Estimates, from a fitted model

Columns: ML-estimated hardness [GPa]; ML-estimated average volume per atom [Å³ per atom]; ML-estimated thermal conductivity [W/(m K)]
Sr0.85Ca0.15SnO3, 9.6, 13.01, 3.17
Zr0.05Ta0.95C0.93, 20.2, 11.16, 42.9
MnBi0.99Sb0.01, 1.14, 24.3, 9.0
Sr2HoPO6, 7.8, 12.97, 2.28
CeSi2Fe2, 7.9, 16.06, 6.4
Nd2Ni0.3Co0.7B10 (Pbam), 23.8, 10.10, 15.6
Lu2MgGe2, 5.8, 21.1, 17.0
Ta0.89Ni0.11N, 22.9, 10.78, 14.8